ML estimates for known or invented materials

With ML-r²SCAN+U, we obtain for Mn₃Y₂O₆ (Pnnm) an estimated band-gap energy of 2.26 eV.
With ML-r2SCAN, we obtain for AgPSe₂ (I-42d) an effective mass of a hole (m*h) of 0.83 m_0.
With ML-r2SCAN, we obtain for amorphous Ir55Ti45 oxide (remark: a learned potential made the glass) a DC dielectric constant of 20.6.
Calculations on a (001)-oriented surface of BiScCa (I4/mmm) with ML-r2SCAN yield an E_vac − EF of 2.16 eV.
Calculations on Au₄SiSe₄ (I-42m) with ML-HSE06 yield an electronic contribution to the dielectric constant of 8.0.
With ML-r²SCAN+rVV10, we obtain for a TiN(100) contact to ZrNCl monolayer a work per unit area to rigidly separate the interface of 0.80 J/m2.
With ML-GW (G0W0 from r²SCAN), we obtain for HfCrLiS₄ (Imma) an estimated band-gap energy of 2.22 eV.
With ML-r2SCAN, we obtain for PbCu₁₂Mn₃ (P4/mmm) an estimated band-gap energy of 0.00 eV.
Calculations on ordered Ba₀.₅Ca₀.₅ZnIn (P-3m1) with ML-r2SCAN yield an estimated band-gap energy of 0.00 eV.
Calculations on TiAl(101) on SrO(001) (rock salt structure) with ML-r²SCAN+rVV10 with HSE06 band edges yield an electron barrier height of 1.02 eV.
With ML-r²SCAN+U, we obtain for Fe₃Te₈ (R-3m) an unscreened plasma frequency of 2.31 eV.
With ML-r²SCAN+rVV10, we obtain for InGaS2 (Pnma) (at 300 K) a lattice contribution to thermal conductivity in the isotopically pure limit of 6.6 W/(m·K).
With ML-r²SCAN+rVV10 with HSE06 band edges, we obtain for a Zn(10-10) contact to TiS₃ monolayer (remark: this method failed a lab check) an electron barrier height of 0.21 eV.
With ML-r2SCAN, we obtain for LiIn₂Te₈Pd₁₁ (R-3m) an estimated band-gap energy of 0.00 eV.
With ML-HSE06, we obtain for BiBaSbO₆ (P-31c) an electronic contribution to the dielectric constant of 3.54.
Calculations on a (01-12)-oriented surface of MnZn₃F₆ (R-3) (from the bulk band edges) with ML-r²SCAN+U yield an ionization potential of 5.70 eV.